## amorphous As16Si6Se64S14
an ML model of a learned potential results
volumetric mass density: 3.69 g/cm3

## MoP(10-10) [P-6m2]/MoTe2(0001) [P6_3/mmc] interface
ML-r2SCAN+rVV10 results
remark: this method failed a lab check
interface separation energy: 0.45 J m⁻²

## YAlO3(100) with a Ca(001) overlayer
ML-r2SCAN+rVV10 results
remark: this method failed a lab check
work of interfacial separation per unit area: 1.23 J m⁻²

## Y2CuGe4O12 (space group #2)
ML-r2SCAN and HSE06 results
static relative permittivity: 8.5